Approximate values from a learned model for real and hypothetical materials

We ran ML-r²SCAN+rVV10 on NbRbBr6 [#14] and found that its effective mass of holes is 3.3 m₀.
When TiSiOF6(10-1) surface [#4] is calculated with ML-r²SCAN, the ionisation energy is 10.08 eV.
We ran ML-r²SCAN+rVV10 with HSE06 band edges on Sn(100)/ZrO2(210) (polar orthorhombic hafnia type) and found that its n-type Schottky barrier height is 1.83 eV.
When In0.6875Ga0.3125As0.75P0.25/AlSb on In0.5Al0.5As(001) is calculated with ML-HSE06 + SOC (remark: this method failed a lab check), the band offset VBM(In0.6875Ga0.3125As0.75P0.25) − VBM(AlSb) is -0.54 eV.
When Ti4P3 on AlGaN2(0001) is calculated with ML-r²SCAN, the interfacial energy σ is 0.35 J m-2.
When amorphous W35P32Cu25Si8 is calculated with ML-r²SCAN (remark: a learned potential made the glass; the modulus is about 15% above a fully relaxed glass's), the E is 150 GPa.
We ran ML-r²SCAN on CdCu5Pt4 [#83] and found that its E_f is -0.18 eV atom⁻¹.
We ran ML-r²SCAN+rVV10 with HSE06 band edges on P63/mmc Ti3Al(20-21) on Pnma BeAl2O4(010), fit 2 (remark: this method failed a lab check) and found that its n-type Schottky barrier height is 3.06 eV.